ML-r2SCAN+rVV10 predicts that Sr8N5H (I-4) has an E_coh per atom of 3.7 eV atom⁻¹.

ML-r2SCAN meta-GGA predicts that Ca7La10In32Au2 (I4/mcm) has an E_coh per atom of 3.3 eV atom⁻¹.

ML-r2SCAN meta-GGA predicts that Ga2Ac2Mo3N8 (Cmcm) has an E_coh per atom of 5.3 eV atom⁻¹.

ML-r2SCAN meta-GGA gives YZr2In9Ni3Sn8 (P21) an E_coh per atom of 3.6 eV atom⁻¹.

ML-r2SCAN meta-GGA gives Ba2MgZn9Ga3Pt3 (Pm) an E_coh per atom of 2.9 eV atom⁻¹.

ML-r2SCAN meta-GGA gives Mn4SnGaC2 (P-6m2) an E_coh per atom of 4.3 eV atom⁻¹.

ML-r2SCAN+rVV10 gives Cu2MnWLa5 (P6_3mc) an E_coh per atom of 4.5 eV atom⁻¹.

ML-r2SCAN meta-GGA predicts that Cu4GaSb (Cmcm) has an E_coh per atom of 3.5 eV atom⁻¹.

ML-r2SCAN+rVV10 gives Zr3Ta7 (R-3m) an E_coh per atom of 7.4 eV atom⁻¹.

ML-r2SCAN meta-GGA gives Ti3CrNi12 (P4/mmm) an E_coh per atom of 4.9 eV atom⁻¹.

ML-r2SCAN meta-GGA gives Li2YPuS4 (I-4m2) an E_coh per atom of 4.8 eV atom⁻¹.

ML-r2SCAN+rVV10 gives La3Sb4TeAu (I4/mmm) an E_coh per atom of 4.6 eV atom⁻¹.

ML-r2SCAN meta-GGA predicts that Sr6AlSi2 (C2/m) has an E_coh per atom of 2.9 eV atom⁻¹.

ML-r2SCAN meta-GGA predicts that Pr2Ga12CoSi4 (Pmmn) has an E_coh per atom of 3.7 eV atom⁻¹.

ML-r2SCAN meta-GGA predicts that V2IrPd9 (P4/mmm) has an E_coh per atom of 4.6 eV atom⁻¹.

ML-r2SCAN meta-GGA predicts that TlLaO2 (R-3m) has an E_coh per atom of 5.4 eV atom⁻¹.